ML-r2SCAN predicts that Pr4Ni25 (P6/mmm) has a free-carrier plasma frequency of 3.10 eV.
ML-r2SCAN+rVV10 gives face-centered cubic Pt(111)/cubic GaP(110), coincidence cell 2 (remark: this method failed a lab check) a work of interfacial separation of 2.76 J m-2.